## CoSb3(110)/CsH(100) interface
ML-r²SCAN+rVV10 with HSE06 band edges results
valence band offset Ev(film) − Ev(substrate): 1.69 eV

## layered perovskite Rb2NiF4, evaluated at temperature T = 300 K
ML-r²SCAN+U results
κ_lat without phonon-isotope scattering: 2.96 W m⁻¹ K⁻¹

## Y2Ni3ZnSi4 [P-4m2]
ML-DFT (r2SCAN) results
formation energy from the elements: -0.78 eV atom⁻¹

## NaFeF3 [Pnma], at 300 K
ML-r²SCAN+U results
κ_lat without phonon-isotope scattering: 2.10 W m⁻¹ K⁻¹

## MgS2 [C2/c]
ML-r²SCAN+rVV10 results
effective mass of electrons: 0.43 mₑ

## ErNiPaO [P4/nmm], (001) surface plane
an ML model of the study of adsorption in HSE06+D4 (starting from r²SCAN's structures) results
adsorption energy E_ads of CO calculated using HSE06 with the D4 dispersion correction: -2.18 eV

## EuThMn2I4Br6 [P2/m]
ML-r²SCAN+rVV10 results
remark: without LO-TO splitting
highest-frequency Γ mode without LO–TO splitting: 196 cm^-1

## Li2AlF5 [Cmcm]
ML-DFT (r2SCAN) results
effective mass of electrons: 0.67 mₑ